Approximate values from a learned model (not calculations):

formula & method & remark & n-type barrier height [eV] \\
\hline
1L WSSe (Se side down)/Au(110) interface & ML-r2SCAN+rVV10 with HSE06 band edges & this method failed a lab check & 0.9 \\
1L MoSSe (Se side down)/RhTe$_2$ interface & ML-r2SCAN+rVV10 with HSE06 band edges & this method failed a lab check & 1.2 \\
1L ZrSe$_2$/NbS$_2$ interface & ML-r2SCAN+rVV10 with HSE06 band edges & this method failed a lab check & 1.0 \\
1L SnS$_2$/Cu$_3$Au(111) interface & ML-r2SCAN+rVV10 with HSE06 band edges & this method failed a lab check & 0.2 \\
1L ZrS$_3$/HfN(100) interface & ML-r2SCAN+rVV10 with HSE06 band edges & this method failed a lab check & 0.1 \\
1L PbI$_2$/Pd(111) interface & ML-r2SCAN+rVV10 with HSE06 band edges & this method failed a lab check & 0.7 \\
1L PtTe$_2$/Ti(0001) interface & ML-r2SCAN+rVV10 with HSE06 band edges & this method failed a lab check & 1.1 \\
1L phosphorene/IrO$_2$(110) interface & ML-r2SCAN+rVV10 with HSE06 band edges & this method failed a lab check & 0.3 \\